Surrogate-model predictions

tetragonal Sn (101)/tetragonal Ba₂ZrO₄ (110) interface | ML-r2SCAN+rVV10 (remark: this method failed a lab check: work of separation) | work per unit area to separate the interface into two free surfaces 0.77 J/m²
cubic NbRuSb (100)/cubic SrSe (100) interface | ML-r2SCAN+rVV10 | work per unit area to separate the interface into two free surfaces 1.26 J/m²
triclinic HfZrO₄ (001) [baddeleyite (001)]/tetragonal Ba₂ZrS₄ (001) interface | ML-r2SCAN+rVV10 | work per unit area to separate the interface into two free surfaces 1.08 J/m²
cubic LaMg (110)/orthorhombic CoGe₂ (111) interface | ML-r2SCAN+rVV10 | work per unit area to separate the interface into two free surfaces 2.57 J/m²
Fm-3m Al(110) on I41/amd Mo2N(100) | ML-r2SCAN+rVV10 | work per unit area to separate the interface into two free surfaces 2.34 J/m²
cubic Co (111)/tetragonal Cu₂ZnGeS₄ (110) interface | ML-r2SCAN+rVV10 (remark: this method failed a lab check: work of separation) | work per unit area to separate the interface into two free surfaces 1.34 J/m²
hexagonal Tm (101̄0)/orthorhombic P (010) interface | ML-r2SCAN+rVV10 (remark: this method failed a lab check: work of separation) | work per unit area to separate the interface into two free surfaces 2.54 J/m²
cubic YRh₂ (100)/rhombohedral LaAlO₃ (011̄2) interface | ML-r2SCAN+rVV10 (remark: this method failed a lab check: work of separation) | work per unit area to separate the interface into two free surfaces 3.02 J/m²
Pm-3m MgAg(100) on Fm-3m ThGe(100) | ML-r2SCAN+rVV10 | work per unit area to separate the interface into two free surfaces 1.62 J/m²
Zr (0001) coating on Ti-terminated Ti₅Si₃ (0001) (Mn5Si3 type) | ML-r2SCAN+rVV10 (remark: this method has passed no lab check, and failed one on pairs that react) | reversible work per unit area to separate the interface into two free surfaces 3.3 J/m²
cubic ThN (100)/rhombohedral B₆O (011̄2) interface | ML-r2SCAN+rVV10 (remark: this method failed a lab check: work of separation) | work per unit area to separate the interface into two free surfaces 3.3 J/m²
cubic TmTl (100)/hexagonal Sr (101̄1) interface | ML-r2SCAN+rVV10 | work per unit area to separate the interface into two free surfaces 1.72 J/m²